Every entry in this file is a machine-learned estimate of what the listed functional would return, not a calculated or measured result. Some random noise has been added.

System: an interface holding 1.0e15 atoms/cm² of F between Ru (0001) and Si3N4 (10-10) (β-silicon nitride type) (remark: this method failed its lab check); functional: ML-r²SCAN+rVV10; film-substrate work of separation (including relaxation, with the impurity remaining on the surface where it is more stable): 1.7 J/m2.
The ML-r²SCAN+rVV10 result for the separation energy per unit area (after relaxation, impurity kept on the side that minimizes the energy) of the NiAl (110)/Mn5Si3-type Ti5Si3 (10-10) stack with 6.6e14 atoms/cm² of N between the layers (remark: this method has passed no lab check, and failed one on pairs that react) is about 2.81 J/m2.
In this work, the relaxed work of separation (cost per unit area of detaching the film, with the impurity on the more favourable face) for Pt (001) on berlinite-type GaPO4 (01-12) with Mn at 1/2 monolayer coverage between them (remark: this method failed a lab check: a work of adhesion's change between two substrates) at the ML-r²SCAN+rVV10 level is 1.0 J/m2.
With ML-r2SCAN meta-GGA, the relaxed adhesion energy (work per area to split the interface, minimized over which surface keeps the impurity) for Ir (111) bonded to Ru-terminated caesium chloride-type RuSi (111) with F impurities at 2.3e14 cm⁻² in between (remark: not checked against measurements) is 2.30 J/m2.
The table lists the ML-r²SCAN+rVV10 interfacial work of separation (both surfaces relaxed, impurity retained by the one that binds it more strongly) for an interface holding C at an areal density of 6.4 nm^-2 between TiN (001) and FeB-type TiB (210) (remark: this method has passed no lab check, and failed one on pairs that react) as 1.4 J/m2.
Q: What is the ML-r2SCAN meta-GGA work of separation (relaxed, with the impurity staying on whichever surface gives the lower energy) for the Ru (0001)/HfO2 (-111) (baddeleyite type) interface with Cl at a coverage of 0.57 ML (remark: not checked against measurements)? A: 0.1 J/m2.
For the interfacial work of separation (both surfaces relaxed, impurity retained by the one that binds it more strongly) of Ag (111) on tugarinovite-type MoO2 (010) with 6.5 atoms/nm² of P where the two meet (remark: not checked against measurements), ML-r2SCAN meta-GGA yields 0.4 J/m2.
The relaxed film-substrate work of separation for the Cu (001)-on-pseudobrookite-type Ta3N5 (110) interface carrying 9.8 atoms/nm² of C (remark: this method failed its lab check), according to ML-r²SCAN+rVV10, is 0.3 J/m2.
The ML-r²SCAN+rVV10 result for the work of separation (relaxed separated slabs minus the joined interface, per unit area, with the impurity on its preferred side) of the Ni (111)/ZrO2 (001) (tetragonal zirconia type) boundary decorated with F at 12.9 atoms per nm² (remark: this method failed a lab check: a work of adhesion's change between two substrates) is 0.7 J/m2.
For reference, the ML-r2SCAN meta-GGA impurity-modified work of separation for W (110) deposited over 1.1e15 P atoms per square centimetre on rock salt-type NbC (110) (remark: not checked against measurements) is 1.89 J/m2.
Checked the ML-r²SCAN+rVV10 relaxed separation energy per unit area for the NiAl (110)/VSi-terminated A15-type V3Si (001) junction incorporating Si at a coverage of 2/3 ML (remark: this method has passed no lab check, and failed one on pairs that react) and got 3.11 J/m2.
For reference, the ML-r²SCAN+rVV10 film-substrate work of separation (including relaxation, with the impurity remaining on the surface where it is more stable) for the V (110)/ZrO2 (110) (polar orthorhombic hafnia type) junction incorporating a sheet density of 2.7e14 O atoms per cm² (remark: this method failed a lab check: a work of adhesion's change between two substrates) is about 2.3 J/m2.
For reference, the ML-r2SCAN meta-GGA relaxed interfacial work of separation for Ru (0001) in contact with zircon-type YVO4 (100) across an interface containing Mn at 3/4 monolayer coverage (remark: not checked against measurements) is about 1.4 J/m2.
Modelling the In (101)/ZrO2 (001) (tetragonal zirconia type) interface with N at 5.8 atoms per nm² (remark: not checked against measurements) with ML-r2SCAN meta-GGA, one finds that the impurity-modified work of separation is 0.44 J/m2.
With exchange and correlation described by ML-r²SCAN+rVV10, the relaxed work of separation (cost per unit area of detaching the film, with the impurity on the more favourable face) for Ni (111) deposited over 1.5 O atoms per square nanometre on Ti-terminated 312 MAX-type Ti3AlC2 (0001) (remark: this method has passed no lab check, and failed one on pairs that react) is 4.5 J/m2.
Going by ML-r2SCAN meta-GGA, the relaxed separation work for Fe (110) on delafossite-type PdCoO2 (01-12) with N at a dose of 9.3e14 cm^-2 where the two meet (remark: not checked against measurements) should be 1.4 J/m2.
The ML-r²SCAN+rVV10 number for the work of separation after relaxation of a layer of Ta (110) on a substrate of molybdenum disilicide-type MoSi2 (001) with S at 10.9 atoms per nm² sandwiched between them (remark: this method has passed no lab check, and failed one on pairs that react) is 1.25 J/m2.
For the interfacial work of separation of TiN (001) in contact with HfO2 (100) (polar orthorhombic hafnia type) across an interface containing an amount of C equivalent to 0.19 ML (remark: not checked against measurements), ML-r2SCAN meta-GGA yields 1.1 J/m2.
